# Machine-learning estimates for known or invented materials

Calculations on a dilute Fe solute in Au (Fm-3m) with ML-DFT (r2SCAN) yield a solution energy E_sol (elemental solute reference) of 0.48 eV. With ML-HSE06 with spin–orbit coupling, we obtain for Si1−xGex (x = 0.59375)/silicon, (110) orientation, at the in-plane lattice constant of Ge (remark: this method failed a lab check) a CBO (Si relative to Si0.40625Ge0.59375) of -0.37 eV. With ML-r2SCAN+rVV10, we obtain for the zirconium(0001)/ML platinum disulfide contact a work of adhesion W_adh for rigid separation of 5.17 J m⁻². Calculations on a neutral As vacancy in Cu3AsS4 (Pnnm) (As-rich) with ML-DFT (r2SCAN) yield a ΔE_f of 2.00 eV. Calculations on ZnInGeAs2P (Cc, monoclinic) with ML-DFT (r2SCAN) yield a predicted band-gap energy of 0.58 eV. Calculations on PdTaLaO6 (P-1, triclinic) with ML-DFT (r2SCAN) yield a predicted band-gap energy of 1.53 eV. With ML-RPBE, we obtain for a Th7Ni6(0001) slab (R-3m, rhombohedral) an adsorption energy of atomic oxygen at the GGA-RPBE level of -2.67 eV. Calculations on V_Mo^{0} in Fe4Mo3O14 (P42/mcm, tetragonal) (Mo-rich) with ML-r2SCAN+U yield a ΔE_f of 5.77 eV. With ML-r2SCAN+D3, we obtain for non-crystalline Sb38Se62 (remark: a learned potential made the glass) a predicted bandgap without tail states of 1.31 eV. With ML-DFT (r2SCAN), we obtain for In3ThN4 (Pm-3m) a G of 72 GPa. With ML-r2SCAN+rVV10, we obtain for a-Co24Ti76 (2.450 g/cc) (remark: a learned potential made the glass) a formation energy E_f of 0.04 eV per atom. With ML-r2SCAN with HSE06 band edges, we obtain for Fe_Mg in BaMg2As2 (P-3m1, trigonal) (remark: further charges may be stable) a (+/0) defect level above the top of the valence band of 0.55 eV. Calculations on amorphous As34Si15Te51 with ML-DFT (r2SCAN) (remark: a learned potential made the glass) yield a low-frequency dielectric constant of 16.5. Calculations on Y6Mg4NiSnPt2 (Amm2, orthorhombic) with ML-DFT (r2SCAN) yield a plasma frequency of 2.71 eV. With ML-r2SCAN+rVV10, we obtain for C14H18Br2N6O6Pd (P-1, triclinic) an effective mass of electrons of 7.7 m0. Calculations on the (20-23) surface of Ca5N6 (P63/mcm) with ML-DFT (r2SCAN) yield a γ_surf of 0.96 J m⁻².